A fitted model's guesses for real and hypothetical materials (not first-principles results):

compound, symmetry, system, functional, remark, result
cubic Cu3Au (111) surface, "Pm-3m, #221", -, an ML model of the study of adsorption in HSE06+D4 (starting from r2SCAN's structures), -, ΔE_ads(CO) at the HSE06-D4 level -0.8 eV
hexagonal La2Pt7Al12 (11-20) surface, "P-6, #174", -, ML-r2SCAN, -, WF 4.0 eV
triclinic C20H18O2, "P-1, #2", -, ML-r2SCAN+rVV10, -, m_h* 7 m0
tetragonal Mg5NiZn4 (100) surface, "P4/mmm, #123", -, ML-r2SCAN, -, hydrogen adsorption energy calculated with the r²SCAN functional -0.3 eV
tetragonal In2GeTe, "I-42d, #122", "neutral vacancy on the Te sublattice, Te-rich regime", ML-r2SCAN, -, formation energy E_f 2.8 eV
tetragonal La2PtGe2, "P4/mbm, #127", -, ML-r2SCAN, -, estimated E_gap 0.0 eV
tetragonal Be2TeF2, "I4/mmm, #139", -, ML-HSE06, -, estimated E_gap 2.9 eV
scandium vanadate (101) [I41/amd] on a SrN6(011) [Fddd] substrate, -, -, ML-r2SCAN+rVV10 with HSE06 band edges, -, valence band offset ΔE_v (positive if lower in SrN6) -0.9 eV
interface between AuGa and 3C-SiC(001), -, -, ML-r2SCAN with HSE06 band edges, this method failed a lab check, electron Schottky barrier 0.4 eV
orthorhombic Ba2InFe2RhO8, "Cmc21, #36", -, ML-r2SCAN+U, -, m_h* 8 m0
orthorhombic SrCaTi2O6, "Cmcm, #63", -, ML-HSE06, -, ΔE_f -3.3 eV atom⁻¹
NdPdSi, Pnma, "neutral Pd vacancy, Pd-rich", ML-r2SCAN, -, formation energy E_f 2.3 eV
amorphous Al39Zr34Sb17Si10 oxide, -, -, ML-r2SCAN with HSE06's shift, a learned potential made the glass; this method failed a lab check, estimated Tauc-plot optical bandgap 4.9 eV
vanadium diselenide/single-layer gallium telluride contact, -, -, ML-r2SCAN+rVV10 with HSE06 band edges, this method failed a lab check, electron Schottky barrier 1.4 eV
amorphous Fe84B10Nb6, -, -, ML-r2SCAN, a learned potential made the glass; the modulus is about 15% above a fully relaxed glass's, Young's modulus E 151 GPa
tetragonal Fe5SeS4, "P42/m, #84", temperature: 300, ML-r2SCAN, -, "average lattice thermal conductivity κ_L at 300 K without isotope scattering (Boltzmann transport equation, r2SCAN) 7 W/m-K"
Co2FeAl(110) [Fm-3m] on top of AuZn(110) [Pm-3m], -, -, ML-r2SCAN+rVV10, this method failed a lab check, separation work 3.4 J m-2
Zr, P63/mmc, dilute Se solute, ML-r2SCAN, -, solution energy E_sol (elemental solute reference) -1.2 eV
monoclinic Ba8Zr4Cd7PdO17 (130) surface, "C2/m, #12", -, ML-r2SCAN, -, surface energy σ 0.7 J m-2
cubic Cd3MgS4, "P-43m, #215", N atom occupying a S lattice site, ML-r2SCAN with HSE06 band edges, further charges may be stable, acceptor ionization energy (0/1−) 0.9 eV
monoclinic VNi6La2, "C2/m, #12", -, ML-r2SCAN, -, shear modulus G 38 GPa
hexagonal Ba9Y2Mg3Al9Fe6, "P63/mmc, #194", -, ML-r2SCAN, -, estimated E_gap 0.0 eV
orthorhombic OCo2Mg, "Pmmn, #59", -, ML-r2SCAN, -, intraband plasma frequency 2.3 eV
amorphous 89.6HfO2-4.2Al2O3-6.2ZrO2 (mol%), -, -, ML-r2SCAN+rVV10, a learned potential made the glass, energy of formation from the elements -3.7 eV atom⁻¹
hexagonal Be4Al6O12S, "P63mc, #186", -, ML-DD-r2SCANH, -, estimated E_gap 9.1 eV
barium ditelluride (100) [I4/mcm] on top of cadmium bromide (0001) [P63mc] [4H polytype], -, -, ML-r2SCAN+rVV10, this method failed a lab check, separation work 0.2 J m-2
interface between NbCr2 and AlGaN2(10-10), -, -, ML-r2SCAN, -, interfacial energy 1.4 J m-2
Tl3Nb on amorphous Al2O3, -, -, ML-r2SCAN, a learned potential made the glass; this method failed a lab check, effective work function (EWF) 3.9 eV
interface between nickel monosilicide and germanium(110), -, -, ML-r2SCAN with HSE06 band edges, this method failed a lab check, electron Schottky barrier 0.5 eV
β-AlGaO3/β-AlIn0.5Ga0.5O3 on β-Al0.75In0.5Ga0.75O3(001), -, -, an ML model of a dielectric-dependent hybrid+SOC, this method failed a lab check, valence band offset ΔE_v (positive if lower in β-AlIn0.5Ga0.5O3) 0.0 eV
Tl2Se3, Cmc21, (010) surface, ML-r2SCAN+rVV10, -, ionisation energy 4.4 eV
rhombohedral Sr3Al12Pb4S28, "R-3c, #167", -, ML-r2SCAN and r2SCAN+rVV10, -, ε(0) 13